# Values estimated by a neural network for known or invented materials

ML-r2SCAN meta-GGA predicts that SrNbO2 in P4/mmm has an estimated bandgap energy of 0.00 eV.

ML-r2SCAN meta-GGA predicts that KNaMnS2 in I-4m2 has an estimated bandgap energy of 2.53 eV.